Machine-learning estimates, not calculations

formula	theory	remark	work of separation [J/m²]
cubic TmMg (100)/α-CdP₂ (100) interface	ML-predicted r2SCAN+rVV10	this method failed a lab check: work of separation	2.26
Fd-3m La2Hf2O7(110) on Pm-3m Rb3AuO(110)	ML-predicted r2SCAN+rVV10	-	0.9
orthorhombic CaZrO₃ (010)/cubic Cu₃TaSe₄ (100) interface	ML-predicted r2SCAN+rVV10	-	1.03
cubic Sr₃SnO (100)/cubic LaH₂ (111) interface	ML-predicted r2SCAN+rVV10	-	1.26
Li (110) on a Hf-terminated orthorhombic perovskite-type SrHfO₃ (101) substrate	ML-predicted r2SCAN+rVV10	this method failed a lab check: a work of adhesion's change between two substrates	1.28
C15 MgCu₂ (111)/tetragonal CuAu (001) interface	ML-predicted r2SCAN+rVV10	-	3.32
hexagonal K₃Sb (101̄0)/orthorhombic LaYO₃ (110) interface	ML-predicted r2SCAN+rVV10	-	0.75
RuAl (110) on a Ti-terminated 312 MAX-type Ti₃SiC₂ (0001) substrate	ML-predicted r2SCAN+rVV10	this method has passed no lab check, and failed one on pairs that react	4.92